Surrogate-model predictions

We ran ML-r2SCAN+rVV10 on the Pt6Si5(001)/SnF3(111) interface (remark: this method failed a lab check: work of separation) and found that its ideal work of separation is 0.8 J m-2.
We ran ML-r2SCAN+rVV10 on Pm-3m SrTl(100) on P4/nmm LaCuOSe(102) (remark: this method failed a lab check: work of separation) and found that its ideal work of separation is 1.1 J m-2.
We ran ML-r2SCAN+rVV10 on P63/mmc Ti2AlN(10-10) on Im-3m Ta(100) and found that its ideal work of separation is 2.5 J m-2.
We ran ML-r2SCAN+rVV10 on the Pt(111)/Y5Ge3(10-10) interface and found that its ideal work of separation is 4.4 J m-2.
When the Ir2Si(010)/ScRh3(100) interface is calculated with ML-r2SCAN+rVV10, the ideal work of separation is 4.5 J m-2.
When the Ni3S2(21-31)/Ta2Ni(101) interface is calculated with ML-r2SCAN+rVV10, the ideal work of separation is 3.7 J m-2.
We ran ML-r2SCAN+rVV10 on P-3m1 Sc2C(0001) on Fm-3m NdS(100) and found that its ideal work of separation is 1.4 J m-2.
We ran ML-r2SCAN+rVV10 on the PtTe(0001)/NiB(010) interface and found that its ideal work of separation is 1.2 J m-2.
When the Mo2C(101)/TlF(001) interface is calculated with ML-r2SCAN+rVV10 (remark: this method failed a lab check: work of separation), the ideal work of separation is 1.4 J m-2.
We ran ML-r2SCAN+rVV10 on Cmcm CaAg(001) on Pm-3m HfRu(110) and found that its ideal work of separation is 2.3 J m-2.
We ran ML-r2SCAN+rVV10 on I-43d Bi4Si3O12(110) on P21/m ZrS3(001) and found that its ideal work of separation is 0.2 J m-2.
We ran ML-r2SCAN+rVV10 on Pm-3m TiRe(100) on Pnma NdBO3(101) (remark: this method failed a lab check: work of separation) and found that its ideal work of separation is 1.5 J m-2.
When the Ba2ZnN2(001)/FeP2(101) interface is calculated with ML-r2SCAN+rVV10, the ideal work of separation is 1.3 J m-2.
We ran ML-r2SCAN+rVV10 on the MgPd(100)/Nb2B3(111) interface and found that its ideal work of separation is 3.3 J m-2.
We ran ML-r2SCAN+rVV10 on the fcc Co(110)/TaS3(10-2) interface and found that its ideal work of separation is 2.1 J m-2.
When the Ti3B4(001)/V3B2(110) interface is calculated with ML-r2SCAN+rVV10, the ideal work of separation is 4 J m-2.
When P63/mmc AuSn(10-10) on P63/mmc GaSe(0001) is calculated with ML-r2SCAN+rVV10 (remark: this method failed a lab check: work of separation), the ideal work of separation is 0.3 J m-2.
When the LuIr2(110)/Ca2Ta2O7(110) interface is calculated with ML-r2SCAN+rVV10 (remark: this method failed a lab check: work of separation), the ideal work of separation is 1.4 J m-2.
When P-3m1 Sb2Te(0001) on P42/mnm MoO2(101) is calculated with ML-r2SCAN+rVV10, the ideal work of separation is 0.7 J m-2.
When the Co2Si(001)/GaSb(110) interface is calculated with ML-r2SCAN+rVV10 (remark: this method failed a lab check: work of separation), the ideal work of separation is 2.3 J m-2.
When the Ir(110)/SeO2(100) interface is calculated with ML-r2SCAN+rVV10 (remark: this method failed a lab check: work of separation), the ideal work of separation is 1.3 J m-2.
We ran ML-r2SCAN+rVV10 on the TiSb2(101)/Nb3Si2(100) interface and found that its ideal work of separation is 2.9 J m-2.
We ran ML-r2SCAN+rVV10 on the LaMg2(100)/NaBr(110) interface (remark: this method failed a lab check: work of separation) and found that its ideal work of separation is 0.7 J m-2.
We ran ML-r2SCAN+rVV10 on the YbHg(110)/Ni3Si(100) interface and found that its ideal work of separation is 3.3 J m-2.
When P63/mmc Hf(10-10) on P4/mmm TaRu(101) is calculated with ML-r2SCAN+rVV10, the ideal work of separation is 4.4 J m-2.
We ran ML-r2SCAN+rVV10 on the YZn(100)/CaTiO3(010) interface (remark: this method failed a lab check: work of separation) and found that its ideal work of separation is 2.6 J m-2.
We ran ML-r2SCAN+rVV10 on the Ni3Si(110)/Sc2O3(110) interface (remark: this method failed a lab check: work of separation) and found that its ideal work of separation is 2.3 J m-2.
When the AlGaAs2(001) [zincblende (100)]/MgSiAs2(001) interface is calculated with ML-r2SCAN+rVV10, the ideal work of separation is 1.4 J m-2.
We ran ML-r2SCAN+rVV10 on the NbSe2(0001)/Ta3B2(111) interface and found that its ideal work of separation is 2.2 J m-2.
When the CrB(010)/KInTe2(100) interface is calculated with ML-r2SCAN+rVV10 (remark: this method failed a lab check: work of separation), the ideal work of separation is 1.8 J m-2.
When the RhTe(10-10)/tetragonal PbTiO3(100) interface is calculated with ML-r2SCAN+rVV10 (remark: this method failed a lab check: work of separation), the ideal work of separation is 0.5 J m-2.
When Fm-3m ScAs(100) on C2/m Nb6C5(021) is calculated with ML-r2SCAN+rVV10, the ideal work of separation is 1.8 J m-2.